Approximate values from a learned model (not first-principles results)

With ML-r2SCAN shifted to the HSE06 gap, we obtain for BaSr2La6O12 (P-31m) a maximum theoretical PV efficiency for a 0.5-micrometer-thick absorber (direct absorption only) of 0.0 %.

Calculations on C20S2F14 (C2/m) with ML-r2SCAN+rVV10 shifted to the HSE06 gap yield a maximum theoretical PV efficiency for a 0.5-micrometer-thick absorber (direct absorption only) of 7.5 %.

With ML-r2SCAN shifted to the HSE06 gap, we obtain for NdPtF7 (P21/c) a maximum theoretical PV efficiency for a 0.5-micrometer-thick absorber (direct absorption only) of 0.0 %.

Calculations on Ni4OF6 (P-1) with ML-r2SCAN+U shifted to the HSE06 gap yield a maximum theoretical PV efficiency for a 0.5-micrometer-thick absorber (direct absorption only) of 0.0 %.

With ML-r2SCAN shifted to the HSE06 gap, we obtain for Ba3MgPtO6 (R-3c) a maximum theoretical PV efficiency for a 0.5-micrometer-thick absorber (direct absorption only) of 0.0 %.

Calculations on Cs3Na2LiS3 (Pmc21) with ML-r2SCAN+rVV10 shifted to the HSE06 gap yield a maximum theoretical PV efficiency for a 0.5-micrometer-thick absorber (direct absorption only) of 1.0 %.

With ML-r2SCAN shifted to the HSE06 gap, we obtain for RbKCdH4 (Cmcm) a maximum theoretical PV efficiency for a 0.5-micrometer-thick absorber (direct absorption only) of 0.0 %.

With ML-r2SCAN shifted to the HSE06 gap, we obtain for NaSrErH6 (P3) a maximum theoretical PV efficiency for a 0.5-micrometer-thick absorber (direct absorption only) of 0.0 %.

With ML-r2SCAN shifted to the HSE06 gap, we obtain for Ba2TeSe2 (I4/mmm) a maximum theoretical PV efficiency for a 0.5-micrometer-thick absorber (direct absorption only) of 13.0 %.

Calculations on NaH2PO4 (Pna21) with ML-r2SCAN shifted to the HSE06 gap yield a maximum theoretical PV efficiency for a 0.5-micrometer-thick absorber (direct absorption only) of 0.0 %.

With ML-r2SCAN shifted to the HSE06 gap + spin-orbit coupling, we obtain for InI2Cl (P1) a maximum theoretical PV efficiency for a 0.5-micrometer-thick absorber (direct absorption only) of 8.1 %.

Calculations on B2CS (I-42d) with ML-r2SCAN shifted to the HSE06 gap yield a maximum theoretical PV efficiency for a 0.5-micrometer-thick absorber (direct absorption only) of 0.8 %.

With ML-r2SCAN+U shifted to the HSE06 gap, we obtain for RaSrVF7 (P21/c) a maximum theoretical PV efficiency for a 0.5-micrometer-thick absorber (direct absorption only) of 0.2 %.

With ML-r2SCAN+rVV10 shifted to the HSE06 gap, we obtain for Ca2PbCl6 (P-31m) a maximum theoretical PV efficiency for a 0.5-micrometer-thick absorber (direct absorption only) of 0.0 %.

With ML-r2SCAN shifted to the HSE06 gap, we obtain for Sr2NF (Fd-3m) a maximum theoretical PV efficiency for a 0.5-micrometer-thick absorber (direct absorption only) of 10.2 %.

With ML-r2SCAN shifted to the HSE06 gap, we obtain for Cs3P6N11 (P4132) a maximum theoretical PV efficiency for a 0.5-micrometer-thick absorber (direct absorption only) of 0.0 %.

Calculations on LaAlTiO5 (C2/c) with ML-r2SCAN shifted to the HSE06 gap + spin-orbit coupling yield a maximum theoretical PV efficiency for a 0.5-micrometer-thick absorber (direct absorption only) of 0.0 %.

Calculations on Cu3(SeO3)2F2 (P-1) with ML-r2SCAN shifted to the HSE06 gap yield a maximum theoretical PV efficiency for a 0.5-micrometer-thick absorber (direct absorption only) of 0.5 %.

With ML-r2SCAN shifted to the HSE06 gap, we obtain for Cs3CSeO5 (P-1) a maximum theoretical PV efficiency for a 0.5-micrometer-thick absorber (direct absorption only) of 0.1 %.

Calculations on Am4CoFe3O12 (P1) with ML-r2SCAN+U shifted to the HSE06 gap yield a maximum theoretical PV efficiency for a 0.5-micrometer-thick absorber (direct absorption only) of 16.3 %.

Calculations on LiNi3N4O14 (P3m1) with ML-r2SCAN+rVV10 shifted to the HSE06 gap yield a maximum theoretical PV efficiency for a 0.5-micrometer-thick absorber (direct absorption only) of 19.7 %.

With ML-r2SCAN shifted to the HSE06 gap, we obtain for AgCd(SeO3)2 (Pmm2) a maximum theoretical PV efficiency for a 0.5-micrometer-thick absorber (direct absorption only) of 22.8 %.

With ML-r2SCAN+U shifted to the HSE06 gap, we obtain for K2CrP4RuO14 (R-3m) a maximum theoretical PV efficiency for a 0.5-micrometer-thick absorber (direct absorption only) of 11.5 %.

With ML-r2SCAN+rVV10 shifted to the HSE06 gap, we obtain for K3NaU2Se6 (C2/m) a maximum theoretical PV efficiency for a 0.5-micrometer-thick absorber (direct absorption only) of 11.9 %.

With ML-r2SCAN shifted to the HSE06 gap, we obtain for KMgNb2O6F (Immm) a maximum theoretical PV efficiency for a 0.5-micrometer-thick absorber (direct absorption only) of 0.0 %.

Calculations on CsFe(SeO3)F2 (P21/c) with ML-r2SCAN shifted to the HSE06 gap yield a maximum theoretical PV efficiency for a 0.5-micrometer-thick absorber (direct absorption only) of 0.2 %.

Calculations on Zn2Ag9HgBr9 (Fdd2) with ML-r2SCAN+rVV10 shifted to the HSE06 gap yield a maximum theoretical PV efficiency for a 0.5-micrometer-thick absorber (direct absorption only) of 18.1 %.

With ML-r2SCAN shifted to the HSE06 gap, we obtain for YbTiF7 (P21/c) a maximum theoretical PV efficiency for a 0.5-micrometer-thick absorber (direct absorption only) of 0.0 %.

Calculations on RbZrIn3Ga2F14 (C2/m) with ML-r2SCAN shifted to the HSE06 gap yield a maximum theoretical PV efficiency for a 0.5-micrometer-thick absorber (direct absorption only) of 0.3 %.

Calculations on ZnSnAsP (Cc) with ML-r2SCAN+rVV10 shifted to the HSE06 gap yield a maximum theoretical PV efficiency for a 0.5-micrometer-thick absorber (direct absorption only) of 29.7 %.

With ML-r2SCAN+U shifted to the HSE06 gap, we obtain for Ca3Mg3Mn7As4O24 (P-1) a maximum theoretical PV efficiency for a 0.5-micrometer-thick absorber (direct absorption only) of 0.4 %.

With ML-r2SCAN shifted to the HSE06 gap + spin-orbit coupling, we obtain for Sr5ZrScBrO8 (P4/nmm) a maximum theoretical PV efficiency for a 0.5-micrometer-thick absorber (direct absorption only) of 0.0 %.